NaZnVO4 (Cmcm), at 300 K by ML-r²SCAN => median free path (heat carriers) 9.1 nm
Cs3F15Fe2H3O3 (Pbam, #55), 300 K by ML-r²SCAN+U => median free path (heat carriers) 5.7 nm
LaScO4 (I41/amd), at 300 K by ML-r²SCAN+U => median free path (heat carriers) 21.9 nm
Ca3MgPtO6 (R-3c), at 300 K by ML-r²SCAN => median free path (heat carriers) 15.8 nm
barium strontium cadmium arsenide BaSrCdAs2 (Cmc21, #36), 300 K by ML-r²SCAN+rVV10 => median free path (heat carriers) 29.9 nm
barium zinc phosphide Ba2Zn2P3 (C2/m, #12), 300 K by ML-r²SCAN+rVV10 => median free path (heat carriers) 26.6 nm
MgMnSi2O6 (C2/c), at 300 K by ML-r²SCAN+U => median free path (heat carriers) 16.2 nm
BLaS4Sr (P21/m, #11), 300 K by ML-r²SCAN => median free path (heat carriers) 7.6 nm
AlBaNaO6W (P42/mmc, #131), 300 K by ML-r²SCAN => median free path (heat carriers) 21.9 nm
rubidium gold selenide Rb3AuSe2 (R-3c, #167), 300 K by ML-r²SCAN+rVV10 => median free path (heat carriers) 19.7 nm
nickel tantalum oxide Ni3Ta2O8 (P-1, #2), 300 K by ML-r²SCAN => median free path (heat carriers) 61 nm
sodium chromium oxide Na2CrO4 (Pbam, #55), 300 K by ML-r²SCAN => median free path (heat carriers) 4.6 nm
CGe (P3m1, #156), 300 K by ML-r²SCAN => median free path (heat carriers) 557 nm
americium magnesium fluoride AmMgF6 (P-1, #2), 300 K by ML-r²SCAN => median free path (heat carriers) 16.1 nm
Ga2S4Si (Cm, #8), 300 K by ML-r²SCAN => median free path (heat carriers) 67 nm
NiO6PbSi2 (C2/c, #15), 300 K by ML-r²SCAN+U => median free path (heat carriers) 14.8 nm
tin selenide Sn3Se4 (P21/c, #14), 300 K by ML-r²SCAN+rVV10 => median free path (heat carriers) 11.5 nm
MnRh2S4 (Fd-3m), at 300 K by ML-r²SCAN => median free path (heat carriers) 178 nm
potassium manganese thallium oxide K2Mn3TlO12 (P63/mcm, #193), 300 K by ML-r²SCAN+U => median free path (heat carriers) 6.8 nm
CdCuMgNiO4 (Cmc21, #36), 300 K by ML-r²SCAN+U => median free path (heat carriers) 68 nm
yttrium manganese aluminum selenide YMnAlSe4 (P4/nnc, #126), 300 K by ML-r²SCAN+rVV10 => median free path (heat carriers) 26.7 nm
Cl7SV3 (Cm, #8), 300 K by ML-r²SCAN+rVV10 => median free path (heat carriers) 37 nm
ClFRa (P4/nmm, #129), 300 K by ML-r²SCAN+rVV10 => median free path (heat carriers) 21.6 nm
sodium cobalt zinc hydride NaCoZnH6 (P312, #149), 300 K by ML-r²SCAN => median free path (heat carriers) 25.3 nm